We used a machine-learned model to estimate what the named method would give for every value below; these are not calculations or measurements. Some random noise has been added.

For a system consisting of V3Si on Ge(110) with Zn at an interstitial site at the interface (remark: an idealized interface), the estimated r²SCAN interface segregation energy (lowest-energy interface site minus semiconductor bulk site) is -2.7 eV.
Next is an overlayer of Os(0001) on B-type pentoxide-structured Nb2O5(110) with 2.7 B atoms per square nanometre at the buried interface (remark: not checked against measurements), where estimated r²SCAN puts the relaxed work of adhesion at about 1.46 J/m^2.
This section concerns a film of Ir(001) on Fe2P-structured Pd2Si(0001) with C at 0.60 monolayer coverage at the interface (remark: not checked against measurements), whose relaxed work of adhesion in estimated r²SCAN is 1.9 J/m^2.
When a vacancy whose nearest neighbours include one Te in diamond cubic Si with one W atom in an interstitial position attached is treated with estimated HSE, the incremental binding energy (separate cluster and interstitial minus the combined complex, all neutral) is 3.1 eV.
For a single Mn interstitial added to the AlV complex in diamond-cubic germanium (Fd-3m, No. 227), the neutral-interstitial binding energy expected from estimated HSE is 2.4 eV.
With exchange and correlation described by estimated r2SCAN+rVV10, the relaxed separation energy per unit area for Au(111) on Ta-ended ε-Fe2N-structured Ta2N(0001) with Mg at 0.15 monolayer coverage between them (remark: this method has passed no lab check, and failed one on pairs that react) is 3.75 J/m^2.
Property: relaxed work of separation; system: the Os(0001)/CrB-structured VB(111) interface after the addition of a sheet density of 6.7e14 N atoms per cm² (remark: this method has passed no lab check, and failed one on pairs that react); estimated r2SCAN+rVV10 value: about 3.50 J/m^2.
Based on estimated HSE, the complex binding energy (neutral defects, isolated defects minus complex) for a substitutional selenium dopant paired with a substitutional nickel dopant in diamond cubic Si is estimated at about 2.2 eV.
The solute segregation energy (energy with the dopant at its preferred interface site less that with it in the semiconductor) for one Al atom in an interstitial position at the junction of Nb3Ge (A15) and Si(111) (remark: an idealized interface), according to estimated r²SCAN, is about -3.06 eV.
The entry for substitutional Mg at the boundary between Si(111) and a film of Nb6C5 (remark: an idealized interface) records the estimated r²SCAN best-site segregation energy as about -3.7 eV.
Within the estimated HSE approximation, the association energy for neutral pair from neutral constituents (> 0 is attractive) for the (Mg_Si + Al_i) complex in silicon (Si) takes the value 2.35 eV.
System: the CuSe2/Si(100) interface with the Ru interstitial (remark: an idealized interface); functional: estimated r²SCAN; interface segregation energy (referenced to the dopant inside the semiconductor, negative if the best interface site attracts it): about -1.1 eV.
The short answer is that the estimated r²SCAN relaxed separation energy per unit area for the Sb(0001)/monazite-structured LaPO4(010) interface with 1.50 ML of O (remark: not checked against measurements) is 0.2 J/m^2.
The estimated r²SCAN data give the segregation energy per dopant atom for C at a site normally held by Ge at an interface site in the NbB2/Ge(100) stack (remark: an idealized interface) as about -2.0 eV.
The predicted dopant segregation energy (best interface site relative to the semiconductor interior, negative if the interface is preferred) for an extra Zn atom between lattice sites placed at the ZrGe2 (C49)-on-Ge(100) interface (remark: an idealized interface), using estimated r²SCAN, is -2.11 eV.
